Estimated by a model fitted to DFT

Within ML-estimated r²SCAN+rVV10, the SrMg(111) (Pm-3m)/CuInO2(01-12) (R-3m) interface (remark: this method failed a lab check: work of separation) is found to have a work of separation of 1.6 J/m².
the Ta2C(01-11) (P-3m1)/MgF2(101) (P4_2/mnm) interface was studied in ML-estimated r²SCAN+rVV10 (remark: this method failed a lab check: work of separation), where its work of separation equals 1 J/m².